Values estimated by a neural network for known or invented materials (not simulated directly).

According to ML-r2SCAN, PbCu2(SO3)2Br2 (Cmcm) has a hole density of states mass of 3.44 m_e.
At the ML-r2SCAN+rVV10 level, C10H6AgNO2 (C2/c, monoclinic) shows a hole density of states mass of 7.2 m_e.
At the ML-r2SCAN level, GaCsPH (P3m1, trigonal) shows a hole density of states mass of 2.56 m_e.
At the ML-r2SCAN+rVV10 level, Sn13H15Cl4NO4 (P21) shows a hole density of states mass of 3.17 m_e.
According to ML-r2SCAN+rVV10, PdRb2Cl2Br4 (I4/mmm, tetragonal) has a hole density of states mass of 3.34 m_e.
At the ML-r2SCAN level, TlAgBa2Se2F2 (P-4m2, tetragonal) shows a hole density of states mass of 3.25 m_e.
At the ML-r2SCAN+U+rVV10 level, FeLu2I8 (Pm) shows a hole density of states mass of 3.89 m_e.
According to ML-r2SCAN, Au2UO2(SeO3)2 (P21/c) has a hole density of states mass of 5.1 m_e.
At the ML-r2SCAN level, Al2Sr2S5 (C2, monoclinic) shows a hole density of states mass of 2.05 m_e.
According to ML-r2SCAN+rVV10, C4H6Pa6S5 (P21, monoclinic) has a hole density of states mass of 6.3 m_e.
At the ML-r2SCAN level, TlMnSm3S7 (P63, hexagonal) shows a hole density of states mass of 4.0 m_e.
At the ML-r2SCAN level, ScLa3Ba4F20 (C2, monoclinic) shows a hole density of states mass of 14.6 m_e.